Every entry in this file is a machine-learned estimate of what the listed functional would return, not a calculated or measured result. Some random noise has been added.

Property: pair binding energy for neutral pair from neutral constituents (positive = bound); system: Br on As's site next to interstitial Ag in cubic BAs (F-43m); ML-HSE06 value: 1.8 eV.
The best-site segregation energy obtained with ML-r²SCAN for substitutional Mg at the interface of Si(100) with an overlayer of Ta₂Si (CuAl2 type) (remark: an idealized interface) is about -2.2 eV.
Modelling a cluster of three P and one Al substituted next to a vacancy in diamond-cubic Ge (Fd-3m) with ML-HSE06, one finds that the cluster binding energy (isolated neutral vacancy and dopants minus the neutral cluster) is about 4.88 eV.
The entry for a nearest-neighbor Ga_Zr–Zr_i pair in monoclinic ZrO2 (#14) records the ML-HSE06 pairing energy (neutral defects, positive = bound) as 6.2 eV.
Entry for an extra C atom between lattice sites located at the Ge(100)/YPt₂ (relaxed from COD 2310882) boundary (remark: an idealized interface): ML-r²SCAN segregation energy = -2.4 eV.
For reference, the ML-HSE06 binding energy (positive if they attract) (between neutral defects) for Sb on Si's site next to interstitial Mo in HfSiO4 (I41/amd) is 1.2 eV.
Density functional theory with ML-HSE06 puts the association energy (neutral pair from neutral constituents, energy released on pairing) for interstitial Ni next to interstitial Zr in zinc-blende SiGe (F-43m, an ordered alloy) at 1.15 eV.
